Formula; Space group; Functional; Daylight transmission at 10 nm thickness [%]
intermetallic Sc4Zn3Al; R-3m; ML-r2SCAN; 25
Y10Sn4C3 (yttrium tin carbide); I4/mmm; ML-r2SCAN; 30
Ca2LuSe3 (calcium lutetium selenide); P-3m1; ML-r2SCAN+rVV10; 88
intermetallic Pd3Co4Sn13; Pm-3n; ML-r2SCAN; 15